# Predictions of a model fitted to DFT

Q: What does ML-r²SCAN+rVV10 give for a film of hexagonal LiO(10-12) on zinc-blende ZnTe(110) (remark: this method failed a lab check)?
A: The work of separation is 0.76 J/m2.

Task: estimate the ML-r²SCAN+rVV10 result for glassy tellurium niobium lead silicon oxide (Te0.42Nb0.34Pb0.19Si0.05O1.98) (remark: a learned potential made the glass).
Answer: density ρ 5.54 g cm⁻³